La2Pd2S5 (space group P42/m), Br on S's site, in the growth that favours it most; ML-r2SCAN with HSE06 band edges (remark: further charges may be stable); formation energy with the Fermi level at midgap 0.64 eV
Zn4B2Se6O25 (space group P-3); ML-r²SCAN; effective mass of electrons 0.54 m_e
AgZnAlS₃ (space group Cm, no. 8); an ML model of an optimally tuned hybrid with spin-orbit coupling; estimated band gap Eg 3.18 eV
Sr2B2O5 (space group P21/c), Y on Sr's site; ML-r2SCAN with HSE06 band edges (remark: further charges may be stable); charge-state transition level (+/0) referenced to the VBM 5.29 eV
silicon aluminum boron zirconium oxynitride glass (Si₀.₄₈Al₀.₂₆B₀.₁₆Zr₀.₁O₀.₇₁₆N₀.₇₁₆); ML-r2SCAN+rVV10 (remark: a learned potential made the glass); energy of formation ΔEf -2.03 eV/atom
Fe3Bi on amorphous HfO2 with 7 O/nm² between them; ML-r²SCAN (remark: a learned potential made the glass); rigid work of separation 1.96 J m-2
Hf₄FeGe₃ (space group I4/mmm, no. 139), neutral iron vacancy, at the Fe-rich extreme; ML-r²SCAN; ΔEf 0.64 eV
Sr₂Rh₂Ge (space group Immm, no. 71), (011)-oriented surface; ML-r²SCAN; surface energy γ 0.82 J m-2
ZnNiSi₂O₆ (space group P2₁/c, no. 14), (110)-oriented surface; ML-r2SCAN+U; IP 7.43 eV
amorphous Al0.9Nb0.1O1.6 on monolayer MoSe2; ML-r2SCAN with hybrid band edges (remark: a learned potential made the glass; this method failed a lab check); conduction band discontinuity (insulator relative to the semiconductor) 1.41 eV
KBa₄Be₄Nb₂O₆(ScO₃)₄ICl₂ (space group P4₂nm, no. 102); ML-r²SCAN; incompressibility 80 GPa
Sr3MgSi8 (space group P-1); ML-r²SCAN; r2SCAN plasma frequency 1.81 eV
Ca₄TiN₄ (space group P1̄, no. 2), zinc incorporated on the calcium sublattice, at the defect's most favorable μ limit; ML-r2SCAN with HSE06 band edges (remark: further charges may be stable); formation energy with the Fermi level at midgap 1.26 eV
crystalline Ir₃Cu/a-ZrO₂ interface; ML-r²SCAN (remark: a learned potential made the glass); rigid work of separation 1.43 J m-2
K₃MgFe₆ (space group I4cm, no. 108); ML-r²SCAN (remark: without LO-TO splitting); highest optical phonon frequency at Γ 357 cm⁻¹
film of tetragonal W₅Si₃(101) on trigonal SrZn₂As₂(0001); ML-r2SCAN+rVV10 with HSE06 band edges (remark: this method failed a lab check); barrier height ΦBn 0.54 eV